Crystal & Space group & System & Method & Remark & Result \\
\hline
amorphous SiO$_{2}$–Nb$_{2}$O$_{5}$–SrO (82.8 mol% SiO$_{2}$, 7.5 mol% Nb$_{2}$O$_{5}$, 9.7 mol% SrO) & - & - & ML-r2SCAN+rVV10 & a learned potential made the glass & Young modulus 60 GPa \\
amorphous In$_{5}$Ge$_{41}$Se$_{54}$ (at.%) & - & - & ML-r2SCAN+rVV10 & a learned potential made the glass & formation energy per atom (E$_{form}$) -0.19 eV/atom \\
PrPt4Ga & Cm & - & ML-PBEsol & - & shear modulus 59 GPa \\
In$_{2}$SeS$_{2}$ & Immm, orthorhombic & S_Se + Se_S antisite pair, charge: 0 & ML-r2SCAN & - & ΔE for site exchange of a nearby atom pair 0.07 eV \\
LaGaSi & Pmma, orthorhombic & - & ML-r2SCAN+D4 & - & shear modulus 55 GPa \\
Ba$_{12}$Y$_{21}$Al$_{7}$Cu$_{8}$ & I4/mmm, tetragonal & - & ML-r2SCAN & - & shear modulus 17.1 GPa \\
GaTi$_{2}$VO$_{8}$ & P2/c, monoclinic & - & ML-r2SCAN & - & ion-clamped dielectric constant (r²SCAN) 6.80 \\
YZrO$_{2}$N & P6$_{3}$cm, hexagonal & - & ML-r2SCAN & - & shear modulus 85 GPa \\
Pt$_{2}$ZnAl & P4/mmm, tetragonal & - & ML-r2SCAN, from the Fermi surface & - & ⟨ħω_p⟩ 7.31 eV \\
CsCl-type TlCl(100)/orthorhombic LaFeO$_{3}$(110) heterojunction & - & - & ML-r2SCAN+rVV10 with HSE06 band edges & - & hole barrier from the film into the substrate 0.70 eV \\
Er on In2AsP(001) & - & - & ML-r2SCAN & - & interface energy -3.46 J/m^2 \\
Cu3Zr2AsO6 & R-3c & - & ML-r2SCAN & - & incompressibility 146 GPa \\